# Properties predicted by machine learning for materials that may not exist (not simulated directly)

Within ML-r²SCAN, Na2AgBaF6 (space group P1) is found to have an effective mass of a hole (m*h) of 19.4 mₑ.

The (010) surface of Ca2SnSiTe4 (space group Cm) was studied in ML-r2SCAN+rVV10, where its surface energy γ equals 0.48 J/m².

Within ML-r2SCAN with HSE06 band edges, the point defect V_Na in trigonal NaLiTa₂Se₄ (space group P-3m1) (remark: further charges may be stable) is found to have an E(-1/0) - E_VBM of 0.01 eV.

Within ML-r²SCAN, the (321) facet of tetragonal praseodymium phosphate (space group I4₁/amd) (from the bulk band edges) (remark: 4f levels left out) is found to have an ionization energy of 7.53 eV.

Within ML-r²SCAN, amorphous (Ta₂O₅)₀.₅₈(SrO)₀.₃₁₉(Nb₂O₅)₀.₁₀₁ (remark: a learned potential made the glass) is found to have a static k value of 17.9.

Within ML-r²SCAN, a neutral Ge vacancy in NiGe4 (space group I4/mmm) (Ge-rich) is found to have a formation energy E_f of 0.35 eV.

orthorhombic NiSb₂O(PO₄)₂ (space group P2₁2₁2₁) was studied in ML-r²SCAN, where its formation energy from the elements equals -1.90 eV atom⁻¹.

HfTa2Ru3 (space group P4/mmm) was studied in ML-r²SCAN, where its G-modulus equals 80 GPa.

Within ML-r2SCAN+rVV10, amorphous B55Ga45 oxide (remark: a learned potential made the glass) is found to have a formation energy of -2.26 eV atom⁻¹.

Within ML-r2SCAN with HSE06's shift, amorphous Ge57Sb24Se19 (remark: a learned potential made the glass; this method failed a lab check) is found to have an estimated Tauc optical gap of 0.31 eV.

Within ML-r²SCAN, the (010) facet of orthorhombic Cr₃O₈ (space group Cmmm) is found to have a r²SCAN adsorption energy of F of 1.50 eV.

Within ML-r2SCAN+rVV10, amorphous Hf86Ta14 oxide (remark: a learned potential made the glass) is found to have a Young's modulus E of 145 GPa.

trigonal HfGe₃ (space group P-3m1) was studied in ML-r²SCAN, where its plasma frequency equals 3.99 eV.

Within ML-r²SCAN, La3Se4 on Ga2AsP(110) is found to have an interfacial energy σ of 0.68 J/m².

Within ML-r²SCAN, Hf3Bi on amorphous ZrO2 with 2 O/nm² between them (remark: a learned potential made the glass) is found to have an unrelaxed W_sep of 3.50 J/m².

Within ML-HSE06+SOC, In0.625Ga0.375As0.25P0.75/GaAs on Al0.5625Ga0.4375P(001) (remark: this method failed a lab check) is found to have an Ev(In₀.₆₂₅Ga₀.₃₇₅As₀.₂₅P₀.₇₅) - Ev(GaAs) of -0.23 eV.

Within ML-r2SCAN+rVV10, a Rh(110) contact to single-layer MoSSe (S side down) is found to have an unrelaxed work of adhesion of 1.83 J/m².

YGe on InGaAs₂(110) was studied in ML-r²SCAN, where its interfacial energy σ equals -0.36 J/m².

Within ML-r²SCAN, monoclinic Y₈PtCu₂ (space group C2/m) is found to have a formation energy from the elements of -0.32 eV atom⁻¹.

The (100) facet of monoclinic Sr₂FeN₂ (space group C2/m) was studied in ML-r²SCAN, where its surface energy γ equals 0.76 J/m².

monoclinic Zn₁₆Nb₇PN₂₄ (space group Pm) was studied in ML-r2SCANh, where its static dielectric constant κ equals 12.8.

Within ML-r²SCAN, tetragonal Y₂HfAl (space group P4/mmm) is found to have an estimated energy gap of 0.00 eV.

Within ML-HSE, the point defect H_S in monoclinic Cu₂B₂SeS₃ (space group C2) (remark: further charges may be stable) is found to have an E(0/+1) - E_VBM of 0.56 eV.

Within ML-r2SCAN with HSE06 band edges, TiIr3 on O-terminated diamond(110) (remark: this method failed a lab check) is found to have a φBn of 3.64 eV.